Machine-learning estimates, not calculations

Crystal & System & Functional & Remark & Result \\
\hline
monoclinic hafnium oxide & (In_{Hf}–Mn_{i}) defect complex & ML-predicted HSE06 hybrid DFT & shallow levels aren't counted & trap level E_t − E_v (−/2−) 4.67 eV \\
4H-silicon carbide & (Cl_{C}–K_{i}) defect complex & ML-HSE06 hybrid DFT & - & E_b for Cl_{C}[−] + K_{i}[+] + e⁻ → (Cl_{C}–K_{i})[−] (energy released on pairing) 1.16 eV \\
sapphire (alumina) & (As_{O}–C_{Al}) defect complex & ML-estimated HSE06 hybrid DFT & shallow levels aren't counted & trap depth E_c − E_t (2−/3−) 1.37 eV \\